{"compound": "triclinic InCo4BP2Se12", "space_group": "P-1", "method": "ML-r2SCAN+rVV10", "conduction-band effective mass [mₑ]": 2.52}